GeBrN's ML-estimated formation enthalpy is -0.44 eV atom⁻¹.